Estimates, from a fitted model

Columns: ML-estimated band gap energy [eV]; ML-estimated bulk modulus B [GPa]; ML-estimated highest Γ-point phonon frequency [cm⁻¹]; ML-estimated characteristic Debye temperature [K]
K0.08Rb1.92Ni3S4 1.16 28.0 414 207
BaCe2Co0.99Ni0.01S5 1.26 61 370 272
BaCu2SnS2O2 (P3_221) 2.13 66 595 287
In0.26Ga0.74NO0.052 2.46 173 720 534
Ce6ScSi4S16I5 2.41 41.1 555 230
Ge0.099Sn0.891In0.02Ga0.02Te 0.33 35.6 101 188
Al3AsCd2S5 2.96 48.5 466 284
S7Sb5I 1.60 24.9 321 191
K3Li(MoO4)2 4.55 28.6 939 280
Ni2NCl 1.73 72 701 318
Tb3TiAgHg2Te9 0.32 41.9 223 163
RbGdSe0.7S1.3 3.45 42.9 252 238
Al0.96Y0.04N 5.65 195 796 876
Tl2Si(AsSe3)2 1.46 22.3 423 145
Nb0.21Sb0.79BO4 3.73 76 1199 499
RbTi2Bi2SbO9 3.10 64 847 301
Cs2SnI5.57Cl0.43 1.28 10.4 198 100
Sn0.96Pb0.04Hg2Se4 1.00 33.2 226 153
CsLuF4 9.93 43.1 459 233
C0.95Cu0.05 1.74 132 1630 859
KBaCO3F 6.29 44.7 1428 297
Al0.3In0.7As 1.07 64 351 273
ZnHf2(AsO5)2 5.03 136 932 410
LaP2BiO8 4.81 95 1095 379
Tl0.98In0.9Sn0.02Se2 1.36 24.3 227 148
Cd4Be3Si3Se0.3S0.7O12 4.54 122 1030 457
SrSiS3 4.02 38.5 600 290
Ca2Ge5N8 3.16 135 902 529
H3InN2 3.07 35.1 3221 358
Eu2InAg5Ge2S10 2.13 50 399 212
Rb0.95Cs0.05Er2AsS7 2.45 32.7 448 230
Hf2Zr0.9C0.1N4 1.77 230 860 474